These calculated values have been blurred a little, so none is exact.

The migration barrier (in all three dimensions) that approximate r2SCAN assigns to W migration by the interstitial mechanism in BAs (F-43m, zinc-blende, charge 0) (remark: In r2SCAN the search met a form with two or more host atoms on other elements' sites, 2.8 eV under the path's top) is about 3.39 eV.
When diffusion of interstitial F in zircon-type hafnium silicate (I4_1/amd, 1- charge state) is treated with approximate r2SCAN, the migration barrier (along [0 0 1]) is 0.1 eV.
Approximate HSE06 migration barrier (in all three dimensions) for vacancy-assisted diffusion of substitutional Si on Ga sites in gallium arsenide (2- charge state): about 2.38 eV.
Our approximate HSE06 estimate of the migration barrier (in all three dimensions) for diffusion of interstitial Cl in tetragonal strontium titanate (I4/mcm, 1+ charge state) is about 1.47 eV.
With approximate r2SCAN, the migration barrier (within the (0 0 1) plane) for vacancy-assisted diffusion of substitutional Sn on Si sites in 4H-silicon carbide (P6_3mc, neutral charge state, unpaired electrons: 2) is 5.67 eV.
